Learned estimates of DFT results (not calculations)

Compound  Space group  Method  L*
Mg5Sb  P4/mmm  ML-r2SCAN meta-GGA  90
Ca1 In4 La1 Ni2  Amm2  ML-r2SCAN meta-GGA  78
Ga1 La1 Si1  I4_1md  ML-r2SCAN meta-GGA  73
In1 Y2 Zr1  P4/mmm  ML-r2SCAN meta-GGA  77
Ni1 Ru2 Ta3  Cmmm  ML-r2SCAN meta-GGA  78
Hf4 In1 Ru5  P4/mmm  ML-r2SCAN meta-GGA  75
Ca2 Cu2 Ga1 Sn4  R3m  ML-r2SCAN meta-GGA  80
Cu1 Ga2 Sr1 Zn1  I-4m2  ML-r2SCAN meta-GGA  80
Ca1 Rh5  Cmmm  ML-r2SCAN meta-GGA  88
Cu2 Hf2 Ni6 Rh1 Zn1  C2  ML-r2SCAN meta-GGA  81
Ag3 Ca2 Ga4 Pd1  P-4m2  ML-r2SCAN meta-GGA  90
Au1 Ge1 In1  Pnma  ML-r2SCAN meta-GGA  87
BaTiP  P213  ML-r2SCAN meta-GGA  66
NbN12  Fm-3m  ML-r2SCAN meta-GGA  44
Ba4 Pd2 Sr1  Ima2  ML-r2SCAN meta-GGA  74
AuGa4Al5  C2/m  ML-r2SCAN meta-GGA  95
As3 Ge1 Pt4 Sr2  P-4m2  ML-r2SCAN meta-GGA  76
YPd12Bi3  P4/mmm  ML-r2SCAN meta-GGA  83
PdMn2S2  P21/m  ML-r2SCAN+rVV10  68
FeNiP6  Pn-3  ML-r2SCAN meta-GGA  77
Al1 Ba2 Cu1  Amm2  ML-r2SCAN meta-GGA  76
Au2 B1 Mo1  P4/mmm  ML-r2SCAN meta-GGA  81
Ba4Mo2GeSi  P-4m2  ML-r2SCAN meta-GGA  71
CaMg3Al2  P6/mmm  ML-r2SCAN meta-GGA  88